# Output of a DFT surrogate for materials that may not exist (not simulated directly)

Calculations on amorphous In76Ge15Sn9 oxide with ML-r2SCAN+rVV10 (remark: a learned potential made the glass) yield a density of 6.53 g/cm³.

Calculations on amorphous In47Zn42Ga11 oxide with ML-r2SCAN+rVV10 (remark: a learned potential made the glass) yield a density of 6.26 g/cm³.

Calculations on amorphous Al59Co21Si20 oxide with ML-r2SCAN+rVV10 (remark: a learned potential made the glass) yield a density of 3.34 g/cm³.

Calculations on amorphous Ta90Mg8Al2 oxide with ML-r2SCAN+rVV10 (remark: a learned potential made the glass) yield a density of 7.31 g/cm³.

Calculations on Lu–La–Ta–Cu amorphous alloy (51 at.% Lu, 26 at.% La, 15 at.% Ta and 8 at.% Cu) with ML-DFT (r2SCAN) (remark: a learned potential made the glass) yield a density of 9.89 g/cm³.

Calculations on a-Mg-Y-Hf-La-O-N (cation ratio Mg:Y:Hf:La = 54:26:17:3, N/(N+O) = 0.43) with ML-r2SCAN+rVV10 (remark: a learned potential made the glass) yield a density of 5.12 g/cm³.

With ML-r2SCAN+rVV10, we obtain for a-SiNaZnAlOx (Si:Na:Zn:Al = 56:17:15:12) (remark: a learned potential made the glass) a density of 2.69 g/cm³.

With ML-r2SCAN+rVV10, we obtain for amorphous silicon strontium aluminum oxide (Sr/(Si+Sr+Al) = 0.1, Al/(Si+Sr+Al) = 0.09) (remark: a learned potential made the glass) a density of 2.53 g/cm³.

With ML-r2SCAN+rVV10, we obtain for amorphous S95Bi5 oxide (remark: a learned potential made the glass) a density of 3.14 g/cm³.

With ML-r2SCAN+rVV10, we obtain for a-Ge–Si–Te (7 at.% Ge, 7 at.% Si and 86 at.% Te) (remark: a learned potential made the glass) a density of 5.36 g/cm³.

Calculations on a-SnWZnOx (Sn:W:Zn = 52:35:13) with ML-r2SCAN+rVV10 (remark: a learned potential made the glass) yield a density of 6.37 g/cm³.

Calculations on amorphous Ge63Ga37 oxide with ML-r2SCAN+rVV10 (remark: a learned potential made the glass) yield a density of 4.26 g/cm³.

With ML-r2SCAN+rVV10, we obtain for a-Sn-Zn-In-O (cation ratio Sn:Zn:In = 47:41:12) (remark: a learned potential made the glass) a density of 6.36 g/cm³.

Calculations on a-Si-Sr-La-O-N (cation ratio Si:Sr:La = 59:24:17, N/(N+O) = 0.18) with ML-r2SCAN+rVV10 (remark: a learned potential made the glass) yield a density of 3.90 g/cm³.

Calculations on a-ZrHfTaTiOx (Zr:Hf:Ta:Ti = 43:31:13:13) with ML-r2SCAN+rVV10 (remark: a learned potential made the glass) yield a density of 6.91 g/cm³.

With ML-r2SCAN+rVV10, we obtain for a-Sc-Al-Si-O-N (cation ratio Sc:Al:Si = 46:28:26, N/(N+O) = 0.28) (remark: a learned potential made the glass) a density of 3.32 g/cm³.

Calculations on a-AlSiPOx (Al:Si:P = 43:32:25) with ML-r2SCAN+rVV10 (remark: a learned potential made the glass) yield a density of 2.46 g/cm³.

Calculations on a-SiB (atomic ratio Si:B = 77:23) with ML-DFT (r2SCAN) (remark: a learned potential made the glass) yield a density of 3.90 g/cm³.

With ML-r2SCAN+rVV10, we obtain for amorphous Zn88Pd12 oxide (remark: a learned potential made the glass) a density of 5.67 g/cm³.

With ML-DFT (r2SCAN), we obtain for Fe–Co–B–P amorphous alloy (54 at.% Fe, 18 at.% Co, 19 at.% B and 9 at.% P) (remark: a learned potential made the glass) a density of 7.29 g/cm³.

Calculations on amorphous Si60Al40 oxynitride with 50% N with ML-r2SCAN+rVV10 (remark: a learned potential made the glass) yield a density of 2.93 g/cm³.

With ML-DFT (r2SCAN), we obtain for amorphous Fe58Zr25Mn6Ta11 (remark: a learned potential made the glass) a density of 8.47 g/cm³.

Calculations on amorphous Nb23Ti14Se63 with ML-r2SCAN+rVV10 (remark: a learned potential made the glass) yield a density of 4.97 g/cm³.

With ML-r2SCAN+rVV10, we obtain for a-Sn-Al-Y-O-N (cation ratio Sn:Al:Y = 62:23:15, N/(N+O) = 0.38) (remark: a learned potential made the glass) a density of 5.78 g/cm³.

With ML-r2SCAN+rVV10, we obtain for a-Ge–Te–Se–S (34 at.% Ge, 34 at.% Te, 12 at.% Se and 20 at.% S) (remark: a learned potential made the glass) a density of 4.53 g/cm³.

With ML-r2SCAN+rVV10, we obtain for a-TaCaSiOx (Ta:Ca:Si = 44:33:23) (remark: a learned potential made the glass) a density of 5.40 g/cm³.

Calculations on amorphous Ti37Ta34Pb29 oxide with ML-r2SCAN+rVV10 (remark: a learned potential made the glass) yield a density of 6.82 g/cm³.

Calculations on amorphous Sb25Ga6Se69 with ML-r2SCAN+rVV10 (remark: a learned potential made the glass) yield a density of 4.98 g/cm³.

Calculations on amorphous Fe50Al50 oxynitride with 30% N with ML-r2SCAN+rVV10 (remark: a learned potential made the glass) yield a density of 4.12 g/cm³.

Calculations on Cu–Ta–B–C amorphous alloy (63 at.% Cu, 18 at.% Ta, 14 at.% B and 5 at.% C) with ML-DFT (r2SCAN) (remark: a learned potential made the glass) yield a density of 10.42 g/cm³.

With ML-r2SCAN+rVV10, we obtain for a-SnAlNbOx (Sn:Al:Nb = 55:33:12) (remark: a learned potential made the glass) a density of 5.49 g/cm³.

Calculations on a-WLaGeOx (W:La:Ge = 64:21:15) with ML-r2SCAN+rVV10 (remark: a learned potential made the glass) yield a density of 5.62 g/cm³.